formula & space group & case & functional & remark & result \\
\hline
CuErPbSe$_{3}$ & No. 62 & vacancy on the Er sublattice ($\mathrm{V_{Er}}$) & an ML model of the study of a defect (r²SCAN+rVV10, against HSE06's band edges, with one trapped carrier's self-interaction removed) & further charges may be stable & E$_{form}$ (mid-gap Fermi level, growth conditions favoring the defect) 0.06 eV \\
SrHfSi3O9 & P-6c2 & Si vacancy, in the growth that favours it most & ML-r²SCAN with HSE06 band edges & further charges may be stable & formation energy (E$_{F}$ = E$_{g}$/2) 5.48 eV \\
Rh$_{2}$HgSe$_{4}$ & No. 227 & Se-on-Hg antisite ($\mathrm{Se_{Hg}}$), defect formation energy minimized over growth conditions & ML-r²SCAN with HSE06 band edges & further charges may be stable & formation energy (E$_{F}$ = E$_{g}$/2) 1.31 eV \\
IrAs3 & Im-3 & As vacancy, in the growth that favours it most & ML-r²SCAN with HSE06 band edges & further charges may be stable & formation energy (E$_{F}$ = E$_{g}$/2) 2.70 eV \\
stannite SnMgCu$_{2}$S$_{4}$ & - & Al atom occupying a Sn lattice site ($\mathrm{Al_{Sn}}$), defect formation energy minimized over growth conditions & ML-r²SCAN with HSE06 band edges & further charges may be stable & formation energy (E$_{F}$ = E$_{g}$/2) 0.39 eV \\
WLa$_{6}$O$_{12}$ & No. 148 & N atom occupying an O lattice site ($\mathrm{N_{O}}$), defect formation energy minimized over growth conditions & ML-r²SCAN with HSE06 band edges & further charges may be stable & formation energy (E$_{F}$ = E$_{g}$/2) 1.52 eV \\
Sr$_{2}$Se$_{3}$O$_{8}$ & No. 2 & vacancy on the O sublattice ($\mathrm{V_{O}}$), defect formation energy minimized over growth conditions & ML-r²SCAN with HSE06 band edges & further charges may be stable & formation energy (E$_{F}$ = E$_{g}$/2) 1.28 eV \\
Bi2ZnTiO6 & R3 & interstitial H, in the growth that favours it most & ML-r²SCAN with HSE06 band edges & further charges may be stable & formation energy (E$_{F}$ = E$_{g}$/2) 0.52 eV \\
TiCaO$_{3}$ & No. 62 & Tl atom occupying a Ti lattice site ($\mathrm{Tl_{Ti}}$) & an ML model of the study of a defect (r²SCAN, against HSE06's band edges) & further charges may be stable & E$_{form}$ (mid-gap Fermi level, growth conditions favoring the defect) 1.81 eV \\
SrMgB2O5 & P21/c & Li on Sr's site, in the growth that favours it most & ML-r²SCAN with HSE06 band edges & further charges may be stable & formation energy (E$_{F}$ = E$_{g}$/2) 0.64 eV \\
SrSiN2 & P21/c & Mn on Si's site, in the growth that favours it most & ML-r²SCAN with HSE06 band edges & further charges may be stable & formation energy (E$_{F}$ = E$_{g}$/2) 1.38 eV \\
Bi$_{2}$CaO$_{4}$ & No. 12 & Li atom occupying a Ca lattice site ($\mathrm{Li_{Ca}}$), defect formation energy minimized over growth conditions & ML-r²SCAN with HSE06 band edges & further charges may be stable & formation energy (E$_{F}$ = E$_{g}$/2) 0.65 eV \\